The following values are all machine-learning estimates of the named functional's results, rather than calculations or measurements. Some random noise has been added.

The table lists the estimated r2SCAN+rVV10 work of separation after relaxation for an interface holding 10.6 atoms/nm² of sulfur between Cu (001) and VN (110) (rock salt structure) (remark: this method has passed no lab check, and failed one on pairs that react) as 1.9 J/m2.
The interfacial work of separation (both surfaces relaxed, impurity retained by the one that binds it more strongly) for the CuPd (110)-on-VN (001) (rock salt structure) interface carrying titanium at an areal density of 2.7 nm^-2 (remark: not checked against measurements), according to estimated r2SCAN, is 1.2 J/m2.
We report the estimated r2SCAN+rVV10 impurity-modified work of separation for the CuPd (110)/In2O3 (110) (bixbyite structure) boundary decorated with 0.50 ML of nitrogen (remark: this method failed a lab check: a work of adhesion's change between two substrates) as 0.6 J/m2.
This section concerns the Pd (111)/MoO2 (-101) (tugarinovite structure) boundary decorated with 1.2e15 atoms/cm² of chlorine (remark: this method has passed no lab check, and failed one on pairs that react), whose relaxed separation energy per unit area in estimated r2SCAN+rVV10 is 1.82 J/m2.
Note that the estimated r2SCAN work of separation (relaxed separated slabs minus the joined interface, per unit area, with the impurity on its preferred side) for SrMoO3 (110) (cubic perovskite structure) coated with Ag (001), with fluorine at a coverage of 0.94 ML at the boundary (remark: not checked against measurements) is 0.8 J/m2.
The table lists the estimated r2SCAN+rVV10 interfacial work of separation (both surfaces relaxed, impurity retained by the one that binds it more strongly) for a layer of Au (111) on a substrate of Ti-terminated Ti2SC (0001) (211 MAX structure) with 12.9 nitrogen atoms per square nanometre sandwiched between them (remark: this method has passed no lab check, and failed one on pairs that react) as 0.4 J/m2.
The estimated r2SCAN data give the relaxed separation work for Al3Sc (111) deposited over boron at a coverage of 1/4 ML on Al-terminated V2AlC (0001) (211 MAX structure) (remark: not checked against measurements) as about 2.07 J/m2.
The predicted relaxed work of separation (impurity left on the energetically preferred surface) for the Pb (001)-on-TaN-terminated TaN (11-21) (ε-TaN structure) interface carrying a sheet density of 3.8e14 sulfur atoms per cm² (remark: this method has passed no lab check, and failed one on pairs that react), using estimated r2SCAN+rVV10, is 0.9 J/m2.
In the estimated r2SCAN description of the V (110)/LaInO3 (100) (orthorhombic perovskite structure) junction incorporating 4.3 atoms of nitrogen per square nanometre (remark: not checked against measurements), the relaxed adhesion energy (work per area to split the interface, minimized over which surface keeps the impurity) is about 2.7 J/m2.
Question: For an overlayer of Au (111) on Ti-terminated TiB2 (0001) (aluminium diboride structure) with 7.2 atoms/nm² of chlorine at the buried interface (remark: not checked against measurements), what is the relaxed adhesion energy (work per area to split the interface, minimized over which surface keeps the impurity) in estimated r2SCAN? Answer: about 0.4 J/m2.
Density functional theory with estimated r2SCAN puts the relaxed interfacial work of separation for NiAl (110) deposited over boron at a coverage of 1/2 ML on Li2O (110) (antifluorite structure) (remark: not checked against measurements) at 1.44 J/m2.
[estimated r2SCAN+rVV10] The interfacial work of separation (both surfaces relaxed, impurity retained by the one that binds it more strongly) for W-terminated WC (0001) (tungsten carbide structure) covered first with 2.0 atoms of aluminum per square nanometre and then with Zn (0001) (remark: this method has passed no lab check, and failed one on pairs that react) is 2.9 J/m2.
If estimated r2SCAN+rVV10 is used for Nb (110) deposited over fluorine at a coverage of 0.83 ML on YB-terminated YB2 (11-21) (aluminium diboride structure) (remark: this method has passed no lab check, and failed one on pairs that react), the resulting relaxed separation energy per unit area is 1.45 J/m2.
Within the estimated r2SCAN approximation, the impurity-modified work of separation for an interface holding chlorine at an areal density of 12.3 nm^-2 between Ir (111) and ZnGa2O4 (001) (spinel structure) (remark: not checked against measurements) takes the value about 0.3 J/m2.
For K (110) deposited over chromium at a coverage of 1.33 ML on TaN (110) (rock salt structure) (remark: not checked against measurements), estimated r2SCAN gives the work of separation after relaxation as about 0.7 J/m2.
Our estimated r2SCAN+rVV10 estimate of the interfacial work of separation for the interface between Sn (100) and Al2O3 (0001) (corundum structure) containing 11.9 sulfur atoms per square nanometre (remark: this method failed a lab check: a work of adhesion's change between two substrates) is 0.47 J/m2.
For a system consisting of a layer of Mo (110) on a substrate of N-terminated Ta2N (11-21) (ε-Fe2N structure) with an amount of chlorine equivalent to 0.38 ML sandwiched between them (remark: not checked against measurements), the estimated r2SCAN relaxed work of adhesion is about 0.21 J/m2.
